ML-DFT-r2SCAN gives Ba2Au3Ga4Cu in P-4m2, No. 115 a minimum principal-axis bare plasma energy ħω_p,min of 3.19 eV. ML-DFT-r2SCAN gives SrAl3Ga2Cu10Pd in P3m1, No. 156 a minimum principal-axis bare plasma energy ħω_p,min of 3.73 eV. ML-DFT-r2SCAN gives ordered ScIn0.25Al0.75 in P4/mmm, No. 123 a minimum principal-axis bare plasma energy ħω_p,min of 2.88 eV. ML-DFT-r2SCAN predicts that Pd5Rh in Cmmm has a minimum principal-axis bare plasma energy ħω_p,min of 5.97 eV. ML-DFT-r2SCAN gives TiCoPd2 in P4/mmm a minimum principal-axis bare plasma energy ħω_p,min of 2.91 eV. ML-DFT-r2SCAN gives Mn5TaAl4 in P4/mmm, No. 123 a minimum principal-axis bare plasma energy ħω_p,min of 2.33 eV. ML-DFT-r2SCAN gives YTaRh in Imma, No. 74 a minimum principal-axis bare plasma energy ħω_p,min of 3.59 eV. ML-DFT-r2SCAN gives Y2Cd5 in C2/m, No. 12 a minimum principal-axis bare plasma energy ħω_p,min of 3.42 eV. ML-DFT-r2SCAN gives PdAsTe in P2_1/c, No. 14 a minimum principal-axis bare plasma energy ħω_p,min of 3.38 eV. ML-DFT-r2SCAN gives V3PtIn2Al3 in P-62m, No. 189 a minimum principal-axis bare plasma energy ħω_p,min of 1.60 eV. ML-DFT-r2SCAN predicts that Co2ZnC in R-3m, No. 166 has a minimum principal-axis bare plasma energy ħω_p,min of 2.03 eV. ML-DFT-r2SCAN predicts that LiIr2H6 in Fm-3m, No. 225 has a minimum principal-axis bare plasma energy ħω_p,min of 5.15 eV. ML-DFT-r2SCAN predicts that La2YMn4Ni4Ag5 in P2_1/m, No. 11 has a minimum principal-axis bare plasma energy ħω_p,min of 2.18 eV. ML-DFT-r2SCAN gives CaZn3Al2 in Cmmm, No. 65 a minimum principal-axis bare plasma energy ħω_p,min of 5.21 eV. ML-DFT-r2SCAN gives BaLaRuIn2 in P4/mmm, No. 123 a minimum principal-axis bare plasma energy ħω_p,min of 3.20 eV. ML-DFT-r2SCAN gives YMo2B6 in Immm, No. 71 a minimum principal-axis bare plasma energy ħω_p,min of 4.54 eV.